Estimated by a model fitted to DFT

Vacancy-mediated carbon diffusion on the indium sublattice in bixbyite indium(III) oxide (doubly negative) was studied in ML-DFT-HSE06, where its migration barrier equals 2.5 eV. Vacancy-mediated lanthanum diffusion on the carbon sublattice in rock-salt titanium monocarbide was studied in ML-DFT-r2SCAN, where its migration barrier equals 4.85 eV. Within ML-estimated DFT-HSE06, the La$_\text{Ge}$-Fe$_\text{i}$ complex in rutile germania (remark: shallow levels aren't counted) is found to have an E(2+/+) - E$_{VBM}$ of 1.28 eV. The Se$_\text{O}$-Ti$_\text{Mg}$ complex in periclase (magnesia) was studied in surrogate DFT-HSE06, where its binding energy of the complex (energy cost of separating the pair) for neutral defects equals 0.51 eV. Interstitial cadmium diffusion in corundum aluminum oxide (doubly positive) was studied in ML-DFT-HSE06, where its migration barrier equals 2.1 eV. Within ML-predicted DFT-HSE06, the Sb$_\text{Cd}$-H$_\text{i}$ complex in sphalerite-type cadmium telluride is found to have a binding energy of the complex (energy cost of separating the pair) for n-type limit, E$_F$ = E$_c$ of 0.77 eV. Interstitial nickel diffusion in hexagonal lanthana (singly positive) was studied in surrogate DFT-r2SCAN, where its migration barrier equals 0.66 eV. Within ML-DFT-HSE06, interstitial Cl next to interstitial Cu in zinc-blende InP [F-43m] (remark: shallow levels aren't counted) is found to have an E(2+/0) - E$_{VBM}$ of 0.51 eV.